- orthorhombic Pb₅ZnAl₆S₁₅ (Ama2): ML-r2SCAN mean electron effective mass 1.10 electron masses
- P-3m1 CaCd2Sb2(0001) on I-42d MgGeP2(110): ML-r²SCAN+rVV10 with HSE06 band edges valence offset (film less substrate) 1.02 eV
- monoclinic Fr₂MoOF₅ (Cm): ML-r²SCAN+U and HSE06 electronic permittivity 2.45
- amorphous Hf₀.₈₆Zr₀.₁₄O₁.₁₇₂N₀.₅₅₂: ML-r²SCAN with HSE06's shift (remark: a learned potential made the glass; this method failed a lab check) estimated Tauc gap 3.52 eV
- rhombohedral ErTi₂Fe₉ (11-20) (R-3m): ML-r2SCAN surface energy 2.35 J/m²
- AlSb/InAs₁₋ₓPₓ (x = 0.5625) heterojunction, strained to In₀.₆₈₇₅Al₀.₃₁₂₅Sb (001): ML-HSE06 + SOC (remark: this method failed a lab check) electron barrier from the first layer into the second -1.19 eV
- Pd (001) on top of KTaO₃ (110) (cubic perovskite type): ML-r²SCAN+rVV10 (remark: this method failed a lab check) work of separation 1.06 J/m²
- Sc5Sn4Os8Pd2W3 (Pm-3m), (210) surface: ML-r²SCAN+rVV10 surface energy 2.52 J/m²
- rhombohedral Y₂HfV₃Pt₃ (R-3m): ML-r2SCAN estimated band gap 0.00 eV
- monoclinic TlAgMg₂S₄ (C2/c): ML-r2SCAN formation energy -0.91 eV per atom
- monoclinic Bi₂O₃ (P2₁/c), substitutional chlorine impurity at the oxygen site: ML-r²SCAN with HSE06 band edges (remark: further charges may be stable) transition level above valence band (0/-1) 2.86 eV
- trigonal BaYGe₃PtAu (0001) (P-3m1): ML-RPBE adsorption energy of H by RPBE -0.10 eV
- tetragonal Ni₆SiSb (111) (P4/mmm): ML-r2SCAN surface energy 1.82 J/m²
- Ag2ZnTiSe4 (I-42m), (102) surface: ML-r²SCAN+rVV10 ionization potential 5.81 eV
- monoclinic Ga₂HfTaN₅ (Cm), nitrogen-site vacancy: ML-r²SCAN with HSE06 band edges (remark: further charges may be stable) transition level above valence band (+1/0) 2.41 eV
- tetragonal ScAg₂Zn₂(AsO₄)₃ (001) (I4₁/acd): ML-r2SCAN surface energy 0.92 J/m²